# Estimates from a network trained on simulations for possibly hypothetical materials (not calculations)

| Crystal | Symmetry | Method | Hole effective mass in the ab plane [m_0] |
|---|---|---|---|
| Ag3CeNp2O9 | P-3m1, #164 | ML-DFT-r2SCAN | 5 |
| Cs2HgSnSe4 | I-42m, #121 | ML-r²SCAN+rVV10 | 1.4 |
| K2PdHf2O7 | I4/mmm, #139 | ML-DFT-r2SCAN | 2.6 |
| Mg2ZnP2 | P63/mmc | ML-DFT-r2SCAN | 0.8 |
| Na2Li2Rh2F11 | R-3, #148 | ML-DFT-r2SCAN | 21 |
| Na2CdSrBr6 | R3, #146 | ML-r²SCAN+rVV10 | 6 |
| NiGe(SbO3)2 | R-3, #148 | ML-r²SCAN+U | 2.1 |
| Sr3YN3 | P4/mmm, #123 | ML-DFT-r2SCAN | 0.8 |
| WRuTeSe3 | P3m1, #156 | ML-r²SCAN+rVV10 | 0.8 |
| K2LiAlF6 | R-3m, #166 | ML-DFT-r2SCAN | 8 |
| Ba2Pb2ErAg3O8 | P4/mmm | ML-DFT-r2SCAN | 0.5 |
| Ag3B3SeS2O3 | P4/nmm | ML-DFT-r2SCAN | 0.7 |
| K2Pt3SnS6 | P-3m1, #164 | ML-DFT-r2SCAN | 1.9 |
| Bi3AsTe3S3 | R3m, #160 | ML-r²SCAN+rVV10 | 0.4 |
| Na2BiPuO6 | R-3, #148 | ML-DFT-r2SCAN | 1.5 |
| RbLi3MnH6 | R-3m, #166 | ML-DFT-r2SCAN | 16 |
| Mg8TeSO6 | R3m | ML-r²SCAN+rVV10 | 0.5 |
| Li2HgCdBr6 | R3, #146 | ML-r²SCAN+rVV10 | 1.9 |
| Ba3Sr3Sb2C2 | P63/mmc, #194 | ML-r²SCAN+rVV10 | 1.1 |
| bismuth oxyfluoride | P3m1, #156 | ML-r²SCAN+rVV10 | 2.2 |
| GaSiPS | P3m1, #156 | ML-r²SCAN+rVV10 | 2.2 |
| K2MnSnBr6 | R3, #146 | ML-r²SCAN+rVV10 | 1.4 |
| AlH2Cl3 | P63/mmc, #194 | ML-r²SCAN+U+rVV10 | 3 |
| Na3CoCl5 | I4/mcm, #140 | ML-r²SCAN+U+rVV10 | 4 |